Calculated results with some random noise added

approximate r2SCAN run on polar orthorhombic HfO2, +2 state of Ru in interstitial configuration finished: migration barrier (along [0 0 1]) = 3.78 eV
approximate r2SCAN run on 4H-SiC, As on the Si site paired with a Si vacancy with charge -2, unpaired electrons: 1 finished: migration barrier (within the (0 0 1) plane) = 3.29 eV
approximate r2SCAN run on GeO2 (space group P42/mnm), interstitial F atoms in the -1 charge state, rutile finished: migration energy (along [0 0 1]) = 0.26 eV
approximate r2SCAN run on ZnO (space group P63mc), manganese migration by the interstitial mechanism, wurtzite, charge +2, unpaired electrons: 5 finished: diffusion barrier (in all three dimensions) = 0.8 eV